amorphous silicon tungsten yttrium aluminum oxide (W/(Si+W+Y+Al) = 0.18, Y/(Si+W+Y+Al) = 0.07, Al/(Si+W+Y+Al) = 0.06) / ML-r2SCAN (remark: a learned potential made the glass) / static dielectric constant 5.41
a-Si-As-Al (35 at.% As and 17 at.% Al, balance Si) / ML-r2SCAN (remark: a learned potential made the glass) / static dielectric constant 13.6
a-SiCaON (40.3 at.% Si, 1.2 at.% Ca, 11.7 at.% O and 46.8 at.% N) / ML-r2SCAN (remark: a learned potential made the glass) / static dielectric constant 8.0
amorphous tellurium bismuth hafnium zirconium oxide (Bi/(Te+Bi+Hf+Zr) = 0.26, Hf/(Te+Bi+Hf+Zr) = 0.06, Zr/(Te+Bi+Hf+Zr) = 0.04) / ML-r2SCAN (remark: a learned potential made the glass) / static dielectric constant 22.4
amorphous In14Sn86 / ML-r2SCAN (remark: a learned potential made the glass) / static dielectric constant 26.7
a-Zr-S-Si (24 at.% S and 11 at.% Si, balance Zr) / ML-r2SCAN (remark: a learned potential made the glass) / static dielectric constant 18.7
amorphous zirconium lanthanum oxide (La/(Zr+La) = 0.38) / ML-r2SCAN (remark: a learned potential made the glass) / static dielectric constant 24.6
amorphous tin zinc silicon oxide (Zn/(Sn+Zn+Si) = 0.25, Si/(Sn+Zn+Si) = 0.19) / ML-r2SCAN (remark: a learned potential made the glass) / static dielectric constant 12.3
amorphous Si42Al34B24 oxynitride with 15% N / ML-r2SCAN (remark: a learned potential made the glass) / static dielectric constant 5.48
a-As-Se-Ag (32 at.% Se and 22 at.% Ag, balance As) / ML-r2SCAN (remark: a learned potential made the glass) / static dielectric constant 22.1
amorphous indium aluminum silicon oxide (In0.77Al0.12Si0.11O1.555) / ML-r2SCAN (remark: a learned potential made the glass) / static dielectric constant 13.9
amorphous Ni55Si30Pt15 oxide / ML-r2SCAN (remark: a learned potential made the glass) / static dielectric constant 9.1
amorphous boron zinc phosphorus oxide (Zn/(B+Zn+P) = 0.35, P/(B+Zn+P) = 0.14) / ML-r2SCAN (remark: a learned potential made the glass) / static dielectric constant 6.47
amorphous Cr92Bi8 oxide / ML-r2SCAN (remark: a learned potential made the glass) / static dielectric constant 12.0
amorphous Ge21Sb33Te22Se24 / ML-r2SCAN (remark: a learned potential made the glass) / static dielectric constant 32.6
amorphous indium aluminum silicon tungsten oxide (Al/(In+Al+Si+W) = 0.14, Si/(In+Al+Si+W) = 0.11, W/(In+Al+Si+W) = 0.09) / ML-r2SCAN (remark: a learned potential made the glass) / static dielectric constant 13.9
amorphous Sn63Zn25Ga12 oxide / ML-r2SCAN (remark: a learned potential made the glass) / static dielectric constant 14.3
amorphous silicon boron hafnium oxide (B/(Si+B+Hf) = 0.19, Hf/(Si+B+Hf) = 0.17) / ML-r2SCAN (remark: a learned potential made the glass) / static dielectric constant 5.11
amorphous Nb71Ti29 oxide / ML-r2SCAN (remark: a learned potential made the glass) / static dielectric constant 26.4
amorphous niobium phosphorus boron yttrium oxide (P/(Nb+P+B+Y) = 0.19, B/(Nb+P+B+Y) = 0.1, Y/(Nb+P+B+Y) = 0.05) / ML-r2SCAN (remark: a learned potential made the glass) / static dielectric constant 16.2
amorphous Hf47Sr36Sc17 oxynitride with 17% N / ML-r2SCAN (remark: a learned potential made the glass) / static dielectric constant 16.7
amorphous Zn75In12Hf8Ag5 oxide / ML-r2SCAN (remark: a learned potential made the glass) / static dielectric constant 14.2
amorphous hafnium zirconium yttrium titanium oxide (Zr/(Hf+Zr+Y+Ti) = 0.22, Y/(Hf+Zr+Y+Ti) = 0.14, Ti/(Hf+Zr+Y+Ti) = 0.05) / ML-r2SCAN (remark: a learned potential made the glass) / static dielectric constant 20.7
a-SiAlON (25 at.% Si, 10.7 at.% Al, 61.1 at.% O and 3.2 at.% N) / ML-r2SCAN (remark: a learned potential made the glass) / static dielectric constant 4.90